Surrogate-model predictions.

| crystal | space group | system | theory | remark | result |
|---|---|---|---|---|---|
| rhombohedral Bi₂Te₂S (0001) covered by rhombohedral Ba₃W₂O₉ (011̄2) | - | - | ML-r2SCAN+rVV10 with HSE06 band edges | - | valence band offset of Ba₃W₂O₉ with respect to Bi₂Te₂S -2.1 eV |
| La₇Rh₂Ge₂ (010) | Imm2 | - | ML-RPBE | - | RPBE-calculated oxygen adsorption energy ΔE_O* -3.0 eV |
| BaSrMg₂Ta₂N₆ | Pmmn | - | ML-DFT-PBEsol | - | compression modulus 118 GPa |
| cubic InSb (100) covered by trigonal MgBr₂ (0001) | - | - | ML-r2SCAN+rVV10 with HSE06 band edges | - | valence band offset of MgBr₂ with respect to InSb -3.8 eV |
| ZnVO₂(SeO₃)F | Pbca | S substituting for O | ML-DFT-HSE06 | further charges may be stable | (0/-1) defect level above the top of the valence band 3.4 eV |
| ScRh/SiGe (001) | - | - | ML-DFT-r2SCAN | - | interface energy per unit area 0.5 J/m² |
| GdV₂Al₂₀ | Fmmm | - | ML-DFT-HSE06 | - | predicted band-gap energy 0.0 eV |
| GaSb–In₀.₂₅Al₀.₆₈₇₅Ga₀.₀₆₂₅As heterointerface grown on InP(110) | - | - | ML-HSE06+SOC | this method failed a lab check | valence band offset of GaSb with respect to In₀.₂₅Al₀.₆₈₇₅Ga₀.₀₆₂₅As 1.2 eV |